Machine-learning estimates, not calculations

ML-predicted hybrid DFT (HSE06) gives a defect pair of a silicon-on-carbon antisite and the chlorine interstitial in 4H-SiC in #186 a binding energy (energy released on pairing) for (Si_C-Cl_i) (q = +2) from Si_C (q = +1) + Cl_i (q = +1) of 0.7 eV.
estimated hybrid DFT (HSE06) gives a defect pair of substitutional molybdenum on the hafnium site and the lithium interstitial in monoclinic HfO2 in #14 a binding energy (energy released on pairing) for (Mo_Hf-Li_i) (q = 0) from Mo_Hf (q = -1) + Li_i (q = +1) of 0.51 eV.
ML-predicted hybrid DFT (HSE06) gives a defect pair of the copper interstitial and the vanadium interstitial in Si a binding energy (energy released on pairing) for neutral defects of 0.93 eV.